Estimates, from a fitted model

ML-estimated thermal conductivity [W/(cm K)]
Sn$_{0.9726}$Ca$_{0.0098}$Te = 0.035
Cl2 Gd3 O5 S6 Sb5 = 0.012
H4 O6 W1 Zn1 [C2/c] = 0.015
Gd3 Sb5 Zn1 = 0.079
Ca2 F6 Sr1 = 0.040
Ag6 K2 P2 S3 Se4 = 0.0031
Ir2 K2 O14 Se3 = 0.028
Ca3 Eu1 Gd1 O6 = 0.026